Approximate values: calculated results with some random noise added.

The segregation energy (from the interior of Ge) obtained with approximate HSE06 for Cl_i at the Ge/Si0.25Ge0.75(001) heterointerface (1.59 x 10^14 cm^-2) (remark: another sort of site lies lower; the alloy is an ordered stand-in) is about -0.19 eV.
With approximate r2SCAN, the metastable transition level above valence band (0/-1) for a F dopant on an O site adjacent to a F dopant on an O site in α-aluminum(III) oxide is about 6.59 eV.
Property: free energy of segregation to grain boundaries; system: the W host with Cd solute at T = 550 K; approximate r2SCAN value: about -1.3 eV.
Approximate r²SCAN+rVV10 with HSE06 band edges conduction offset (film less substrate) for the R-3 BaSnF6 (10-10)/Pnma Sr3GeO (010) heterointerface: 0.68 eV.
The predicted migration barrier (within the (0 0 1) plane) for P interstitial migration in hexagonal lanthanum sesquioxide (No. 164, net charge +5) (remark: The lowest form's or the saddle's largest moves, in the smaller cell and then in HSE06, add up to over 0.8 Å, so HSE06's value is less sure), using approximate HSE06, is 2.7 eV.
Question: For a Mg dopant on a Si site adjacent to a Sn dopant on a Si site in quartz (silicon(IV) oxide) (No. 154), what is the binding energy (positive if they attract) (Mg_Si(-2) + Sn_Si(0) → Mg_Si–Sn_Si(-2)) in approximate PBE0? Answer: -0.14 eV.
Method: approximate r2SCAN; property: migration barrier (in all three dimensions); structure: Cl migration by the vacancy mechanism in Y3Al5O12 (Ia-3d, garnet, on O's site, paired with a vacancy of O, charge +1) (remark: At the highest saddle the closed shell isn't the lowest electronic state); value: about 3.71 eV.
Estimated top of the highest hop in which the guest moves for vacancy-assisted diffusion of substitutional Se on As sites in zinc-blende gallium monoarsenide (No. 216, doubly positive) (remark: The guest and the vacancy have formal charges of one sign, so they may repel, and be kept together only by the definition) (approximate HSE06): about 1.83 eV.
What does approximate r2SCAN give for the segregation energy (from the interior of GaN) of B in place of Al or Ga at the interface of AlN on GaN(0001) (0.71×10¹⁴ per cm²)? about 0.03 eV.
With exchange and correlation described by approximate HSE06, the segregation energy (from the interior of Ge) for substitutional N on Ge or Si sites at the Si0.5Ge0.5/Ge(001) interface (1.55 x 10^14 cm^-2) (remark: another sort of site lies lower; the alloy is an ordered stand-in) is about -0.5 eV.
In the case of a N dopant on an O site adjacent to a Si dopant on a Hf site in m-hafnium(IV) oxide (remark: N_O–Si_Hf(+5) can rearrange into a lower defect), the binding energy (positive if they attract) (N_O(+4) + Si_Hf(+1) → N_O–Si_Hf(+5)) from approximate r2SCAN is 2.25 eV.
For reference, the approximate r2SCAN migration barrier (in all three dimensions) for F interstitial migration in bcc columbium (No. 229) is about 0.38 eV.
The entry for Bi in place of Ge at the interface of GaAs on Ge(001) (1.55×10¹⁴ per cm²) records the approximate HSE06 segregation energy (from the interior of Ge) as about -0.08 eV.
The approximate r2SCAN value of the activation energy of diffusion for vacancy-assisted diffusion of substitutional Mn on Ta sites in bcc elemental tantalum (No. 229) is about 4.0 eV.
The short answer is that the approximate HSE06 (Ansatz, unrelaxed) shift of the electron barrier for In in a void of the film (site 3, with 4 Ti, 3 Ge and 3 Si as neighbours) at a contact of amorphous Ti0.50(Si,Ge)0.50 on Si0.5Ge0.5, sample 17 is about 0.0 eV.
For a system consisting of interstitial Cl at the Si0.75Ge0.25/Si(110) interface (1.19 x 10^14 cm^-2) (remark: the alloy is an ordered stand-in), the approximate r2SCAN segregation energy (from the interior of Si0.75Ge0.25) is -0.03 eV.
The approximate r²SCAN with HSE06 band edges result for the hole barrier of a crystalline TaZrC2 gate on HfO2 (remark: a learned potential made the glass; doubtful) is 4.35 eV.
